Learned estimates of DFT results for known or invented materials (not simulated directly)

tetragonal intermetallic Ni₂Pt₃Ag₅ (#123); ML-r2SCAN; plasma frequency: 5.26 eV
CsCa3Cd4B3Se3O21 (P21/c); ML-r2SCAN; hole effective mass m_p*: 13.0 m0
Rb3KAu3Br (R-3m), (11-20) surface; ML-r2SCAN; specific surface energy: 0.19 J/m2
film of Tc(101̄1) (P6₃/mmc) on Nb₃Ge(100) (Pm3̄n); ML-r2SCAN+rVV10 (remark: this method failed a lab check); ideal work of separation: 4.95 J/m2
amorphous Hf₂₄In₂₆Se₂₉Te₂₁; ML-r2SCAN (remark: a learned potential made the glass); static relative permittivity ε_r: 24.5
hexagonal Ta₇Si (tantalum silicide) (#194); ML-r2SCAN, quasi-harmonic to first order; mean linear thermal expansion coefficient at room temperature from r2SCAN: 6.2 10⁻⁶/K
RaCrPtO6 (R3m); ML-r2SCAN; estimated energy gap: 0.41 eV
orthorhombic AlZnON(110) (#25); an ML model of the study of adsorption in HSE06+D4 (starting from r2SCAN's structures); adsorption energy of hydrogen from HSE06 with the D4 dispersion correction: -0.28 eV
amorphous Mg53Si40Ti7 oxynitride with 39% N; ML-r2SCAN (remark: a learned potential made the glass); estimated bandgap energy with band tails included: 2.57 eV
orthorhombic intermetallic La₁₂InGaPd₂ (#38); ML-r2SCAN; bulk elastic modulus: 35.8 GPa
amorphous Al₀.₇₅Zn₀.₁₄Ga₀.₁₁O₁.₄₃; ML-r2SCAN+rVV10 (remark: a learned potential made the glass); density: 3.65 g/cm³
monoclinic LaCuMnSe₃ (lanthanum copper manganese selenide) (#11), N atom occupying a Se lattice site (NSe), at the defect's most favorable μ limit; ML-r2SCAN+rVV10 with HSE06 band edges (remark: further charges may be stable); formation energy (E_F = E_g/2): 2.34 eV
triclinic CaSn₂F₆ (calcium tin fluoride) (#2), In atom occupying a Sn lattice site (InSn); ML-r2SCAN+rVV10 with HSE06 band edges (remark: further charges may be stable); (1+/0) donor level above the valence band: 1.55 eV
triclinic Ba₂ZrB₂Pt₂S₄O₂₂ (#2); ML-r2SCAN+rVV10; estimated energy gap: 2.44 eV
HfSe₂ monolayer on a Mo(110) electrode; ML-r2SCAN+rVV10; unrelaxed work of separation W_sep: 1.57 J/m2
tetragonal AgCo₁₈Al₅Ti₈Hf₄ (#123); ML-r2SCAN; formation energy from the elements: -0.45 eV/atom